amorphous silver-indium-selenium (57 at.% Ag, 10 at.% In and 33 at.% Se) / ML-r²SCAN+rVV10 (remark: a learned potential made the glass) / density (d) 7.57 g/cm3
amorphous silicon-antimony-selenium (13 at.% Si, 6 at.% Sb and 81 at.% Se) / ML-r²SCAN+rVV10 (remark: a learned potential made the glass) / density (d) 4.03 g/cm3
a-Sn-Ga-Si-O (cation ratio Sn:Ga:Si = 57:23:20) / ML-r²SCAN+rVV10 (remark: a learned potential made the glass) / density (d) 5.44 g/cm3
amorphous Ta43W45Ti12 / ML-r2SCAN (remark: a learned potential made the glass) / density (d) 15.69 g/cm3
a-In-Ge-Zn-O (cation ratio In:Ge:Zn = 63:28:9) / ML-r²SCAN+rVV10 (remark: a learned potential made the glass) / density (d) 6.13 g/cm3
a-Hf₂₁.₆Al₁₅.₇O₅₄.₅N₈.₂ / ML-r²SCAN+rVV10 (remark: a learned potential made the glass) / density (d) 7.46 g/cm3
amorphous Si33Al29Zr24Ni14 oxynitride with 31% N / ML-r²SCAN+rVV10 (remark: a learned potential made the glass) / density (d) 3.88 g/cm3
amorphous Si64Ga36 oxide / ML-r²SCAN+rVV10 (remark: a learned potential made the glass) / density (d) 2.95 g/cm3
amorphous Zn58Si42 oxide / ML-r²SCAN+rVV10 (remark: a learned potential made the glass) / density (d) 3.90 g/cm3
amorphous arsenic-tellurium-selenium (48 at.% As, 25 at.% Te and 27 at.% Se) / ML-r²SCAN+rVV10 (remark: a learned potential made the glass) / density (d) 4.89 g/cm3
amorphous Fe81B9Ba10 / ML-r2SCAN (remark: a learned potential made the glass) / density (d) 6.63 g/cm3
amorphous germanium-phosphorus-tellurium-selenium (20 at.% Ge, 9 at.% P, 29 at.% Te and 42 at.% Se) / ML-r²SCAN+rVV10 (remark: a learned potential made the glass) / density (d) 4.56 g/cm3
a-B₂₄.₈Si₁₅.₂O₄₅N₁₅ / ML-r²SCAN+rVV10 (remark: a learned potential made the glass) / density (d) 2.09 g/cm3
a-Ti₂₇Ta₁₀O₃₁.₅N₃₁.₅ / ML-r²SCAN+rVV10 (remark: a learned potential made the glass) / density (d) 5.75 g/cm3
amorphous Sr-doped ZrO₂ (16 cation % Sr) / ML-r²SCAN+rVV10 (remark: a learned potential made the glass) / density (d) 5.27 g/cm3
amorphous Si61Li30Ca9 oxide / ML-r²SCAN+rVV10 (remark: a learned potential made the glass) / density (d) 2.41 g/cm3